Estimates only: a machine-learned model predicted what each named method would give, and no value below is a calculation or measurement. Some random noise has been added.

For a system consisting of the W(110)/Co-ended FeSi-type CoSi(111) stack with 13.1 Cl atoms per square nanometre between the layers (remark: this method has passed no lab check, and failed one on pairs that react), the ML-r2SCAN+rVV10 impurity-modified work of separation is 0.7 J/m².
In the ML-r2SCAN description of a film of Ga(010) on rock salt-type ZrC(001) with 6.0 atoms of O per square nanometre at the interface (remark: not checked against measurements), the relaxed work of adhesion is 1.1 J/m2.
As for Cu(001) in contact with NiSi(011) (MnP structure) across an interface containing a sheet density of 3.8e14 O atoms per cm² (remark: not checked against measurements), the relaxed film-substrate work of separation with ML-r2SCAN comes out at about 2.0 J/m2.
The relaxed adhesion energy (work per area to split the interface, minimized over which surface keeps the impurity) that ML-r2SCAN+rVV10 assigns to the Ni(111)/LaInO3(100) (orthorhombic perovskite structure) junction incorporating 13.8 atoms/nm² of B (remark: this method failed a lab check: a work of adhesion's change between two substrates) is 2.1 J/m².
The entry for Au(111) deposited over Si at an areal density of 9.9 nm^-2 on Ta-ended Ta2N(10-11) (ε-Fe2N structure) (remark: this method has passed no lab check, and failed one on pairs that react) records the ML-r2SCAN+rVV10 relaxed work of separation as 1.8 J/m².
